Estimates from a network trained on simulations for materials that may not exist (not simulated directly):

ML-r2SCAN meta-GGA predicts that LaYPd4Ga2 (P-6m2) has an estimated E_gap of 0.00 eV.

ML-r2SCAN meta-GGA predicts that PrSrZr (I4mm) has a plasma frequency ωp of 2.51 eV.

ML-r2SCAN meta-GGA predicts that crystalline TaWN2 on amorphous ZrO2 with 7 O/nm² between them (remark: a learned potential made the glass; this method failed a lab check) has an effective work function of 4.87 eV.

ML-r2SCAN with HSE06's shift predicts that amorphous TiO2–Ta2O5–Al2O3 (77.3 mol% TiO2, 13.5 mol% Ta2O5, 9.2 mol% Al2O3) (remark: a learned potential made the glass; this method failed a lab check) has an estimated optical gap E_opt from Tauc extrapolation of 4.16 eV.

ML-r2SCAN meta-GGA predicts that a film of largely disordered Cd3Ca on Al2O3 (remark: a learned potential made the glass; this method failed a lab check) has an effective work function of 3.46 eV.

ML-r2SCAN meta-GGA gives Ag6SnSb2 (P-62m) an E_f of 0.09 eV atom⁻¹.

ML-r2SCAN+rVV10 with HSE06 band edges predicts that TeO2(100) on a hexagonal MoTe2(0001) substrate has a valence band offset of TeO2 with respect to MoTe2 of -1.28 eV.

ML-r2SCAN+rVV10 gives BiOBr monolayer on a Ca2N electrode an unrelaxed interfacial cleavage energy of 1.56 J/m2.

ML-r2SCAN+rVV10 with HSE06 band edges predicts that Ba4Sb2O(101) on an AlP(100) substrate has a valence band offset of Ba4Sb2O with respect to AlP of 1.25 eV.

ML-r2SCAN meta-GGA predicts that Y2MnBBi (P2) has a ρ(300 K) of 100 μΩ·cm.

ML-r2SCAN meta-GGA predicts that amorphous Fe66Al34 oxide (remark: a learned potential made the glass) has a low-frequency dielectric constant of 12.7.

ML-r2SCAN+rVV10 gives KCaAsS4 (P21/m) a shear modulus μ of 11.4 GPa.

ML-r2SCAN meta-GGA gives TaOF3 (tantalum oxide trifluoride) (Cc) an optical permittivity ε_opt of 2.85.

ML-r2SCAN meta-GGA gives Y3RhNi2In3 (P-62m) an estimated E_gap of 0.00 eV.

ML-r2SCAN+rVV10 predicts that amorphous Ti47C43H10 (at.%, density 2.249 g/cm³) (remark: a learned potential made the glass) has a formation energy relative to the pure elements of -0.42 eV atom⁻¹.

ML-r2SCAN and r2SCAN+rVV10 gives La2Sc2ZnHgSe8 (P31m) a static dielectric constant ε0 of 17.4.

ML-r2SCAN+rVV10 with HSE06 band edges predicts that AlAs(100) on a hexagonal Si3N4(11-20) substrate has a valence band offset of AlAs with respect to Si3N4 of 1.54 eV.

ML-GW (G₀W₀@r2SCAN) gives NbVSiO5 (C2/c) an estimated E_gap of 0.96 eV.

ML-r2SCAN meta-GGA predicts that a film of crystalline Cr3V on HfO2 (remark: a learned potential made the glass; this method failed a lab check) has an effective work function of 3.93 eV.

ML-HSE06 hybrid DFT predicts that N on Te's site in Ba2SeTe (R-3m) (remark: further charges may be stable) has an acceptor level (0/-) above Ev of 1.57 eV.

an ML model of a dielectric-dependent hybrid + spin-orbit coupling gives LaAlO3/NaNbO3 on KTaO3(001) (remark: this method failed a lab check) a valence band offset of LaAlO3 with respect to NaNbO3 of -0.03 eV.

ML-r2SCAN+rVV10 with HSE06 band edges predicts that Fm-3m SrO(100) on 6H SiC(10-10) has a valence band offset of SrO with respect to SiC of -1.78 eV.

ML-r2SCAN meta-GGA predicts that TiAlSi10Ru3 (P-3m1) has a bulk modulus of 163 GPa.

ML-r2SCAN meta-GGA predicts that an amorphous SiO2/HfO2 gate stack with 50% Yb–50% Tl oxide dipole layer (remark: a learned potential made the glass; this method failed a lab check; the HfO2 is largely crystalline) has a ΔVth of -0.754 V.